Formula  Symmetry  Method  Predicted E_g [eV]
TaRh4Zn2  Cmmm  ML-HSE06  0.0
As2 Mg1 N4  Fd-3m  ML-HSE06  3.1
Ca1 O4 W1  C2/c  ML-HSE06  5.3
La4YbSi3O13  P42/m  ML-HSE06  1.7
C30H28Cl2S4O2Mn  P-1  ML-HSE06  2.9
Al8 As1 Co8 N7 O8  P1  ML-DD-r2SCANH with spin-orbit coupling  2.2
Bi6NbO8Cl7  P21/m  ML-DD-r2SCANH with spin-orbit coupling  3.3
Ge1 Hf1 O6 Pb2  R3m  ML-HSE06  3.8
Bi11 Cl1 Mn1 O29 Se6  P1  ML-HSE06  3.4
Cu2 Hf2 Li5 O24 Tl1 V6  C2  ML-HSE06  2.6
Al3 Ba3 Ga3 O12 Sr1 Te1  R3  ML-HSE06  3.4
Cs3 F9 Pd1 Zn2  P-3m1  ML-HSE06  3.7
Be2 F4 O1 Zn1  P-1  ML-HSE06  6.7
O12 Sc6 Sr1  P1  ML-HSE06  4.3
Bi1 Mg1 O6 Si1 Y1  I-4m2  ML-HSE06  3.9
Fr2ThI2Br4  I4/mmm  ML-HSE06  4.7
Cl2 Ge1 O1  Pna2_1  ML-HSE06  5.6
Ba2 Se5 Si2  Pna2_1  ML-HSE06  2.9
Ag3 Nb1 Po4  P-43m  ML-HSE06  1.3
Bi3 Cs3 Ge3 P6 Sr2  P-1  ML-HSE06  1.1
CrO2  Pmmn  ML-HSE06  1.5
Fe4Ni2Sn3  Cmmm  ML-HSE06  0.0
Al1 H1 O2  Pmn2_1  ML-HSE06+D3  8.0
TlBr5  Cm  ML-HSE06  2.5